Machine-learning estimates, not calculations

Within ML-estimated r²SCAN, diffusion of the Ta_C-Vac_C complex in silicon carbide in F-43m (3C, q = -1) is found to have a migration barrier of 5.05 eV.
Diffusion of the Mn_Zr-Vac_Zr complex in zirconia in P42/nmc (tetragonal, q = -1) was studied in ML-predicted r²SCAN, where its migration barrier equals 3.28 eV.
Within ML-r²SCAN, Sr migration by the vacancy mechanism in GaN in P63mc (wurtzite, on Ga's site, paired with a vacancy of Ga, charge -4) is found to have a migration barrier of 2.61 eV.
Within surrogate r²SCAN, Hf migration by the interstitial mechanism in InGaAs2 in P-4m2 (ordered zinc-blende, charge +4) is found to have a migration barrier of 1.66 eV.
Diffusion of the C_O-Vac_O complex in lanthanum oxide in P-3m1 (hexagonal, q = -2) was studied in surrogate r²SCAN, where its migration barrier equals 2.19 eV.
In_i diffusion in hafnium oxide in P21/c (monoclinic, q = +3) was studied in ML-estimated HSE06, where its migration barrier equals 2.53 eV.
Within ML-estimated HSE06, Re_i diffusion in zinc telluride in F-43m (zinc-blende, q = 0) is found to have a migration barrier of 1.03 eV.
Ni migration by the interstitial mechanism in GaP in F-43m (zinc-blende, charge +1) was studied in ML-predicted r²SCAN, where its migration barrier equals 0.48 eV.
Sn_i diffusion in aluminum arsenide in F-43m (zinc-blende, q = +2) was studied in ML-r²SCAN, where its migration barrier equals 1.43 eV.
Within ML-HSE06, Se_i diffusion in magnesium oxide in Fm-3m (rock-salt, q = 0) is found to have a migration barrier of 1.23 eV.
Within ML-estimated HSE06, Ge_i diffusion in zirconium silicate in I41/amd (zircon-type, q = 0) is found to have a migration barrier of 0.63 eV.
W_i diffusion in indium oxide in Ia-3 (bixbyite, q = +3) was studied in ML-estimated r²SCAN, where its migration barrier equals 1.73 eV.